Neural-network predictions for real and hypothetical materials:

At the ML-r²SCAN level, the (10-14) face of Ge2WN4 (space group P6_3/mmc, No. 194) shows a valence band maximum below the vacuum level of 5.07 eV.
At the ML-r²SCAN level, the (110) face of CaSmAlO4 (space group I4mm, No. 107) (remark: 4f levels left out) shows a valence band maximum below the vacuum level of 6.17 eV.
At the ML-r²SCAN level, the (110) surface of NaYGe2O6 (space group C2/c) shows a valence band maximum below the vacuum level of 6.96 eV.
At the ML-r2SCAN+rVV10 level, the (11-1) face of SiAs4Se8 (space group P-1, No. 2) shows a valence band maximum below the vacuum level of 5.50 eV.
At the ML-r²SCAN level, the (11-20) surface of K4Mg7Sn6Sb10 (space group R3c) shows a valence band maximum below the vacuum level of 3.98 eV.
At the ML-r2SCAN+rVV10 level, the (211) face of Ag2MgI4 (space group Fd-3m, No. 227) shows a valence band maximum below the vacuum level of 6.03 eV.
According to ML-r²SCAN, the (010) face of Na2Li2AgI5 (space group Immm, No. 71) has a valence band maximum below the vacuum level of 5.95 eV.
According to ML-r²SCAN, the (111) face of AgCa4Ge2ON5 (space group P-1, No. 2) has a valence band maximum below the vacuum level of 3.59 eV.
According to ML-r²SCAN, the (11-23) face of Gd2MgO4 (space group P6_3/mmc, No. 194) has a valence band maximum below the vacuum level of 5.22 eV.
According to ML-r²SCAN, the (13-1) face of ordered FeAs1.5P0.5 (space group Pm, No. 6) has a valence band maximum below the vacuum level of 5.00 eV.
At the ML-r²SCAN level, the (210) surface of Pr2ZrO5 (space group Pnma) (remark: 4f levels left out) shows a valence band maximum below the vacuum level of 6.00 eV.
According to ML-r²SCAN, the (101) surface of DyVO4 (space group P4/mmm) (remark: 4f levels left out) has a valence band maximum below the vacuum level of 6.65 eV.
At the ML-r2SCAN+U+rVV10 level, the (310) face of nickel(II) oxide (NiO) (space group C2/c, No. 15) shows a valence band maximum below the vacuum level of 5.19 eV.
At the ML-r²SCAN level, the (101) face of Sr2Ca2UN4O (space group I4/m, No. 87) shows a valence band maximum below the vacuum level of 2.41 eV.
According to ML-r2SCAN+rVV10, the (01-12) surface of MnSb2S4 (space group R-3m) has a valence band maximum below the vacuum level of 4.93 eV.
According to ML-r2SCAN+rVV10, the (010) face of BaAu2GeS4 (space group I222, No. 23) has a valence band maximum below the vacuum level of 5.92 eV.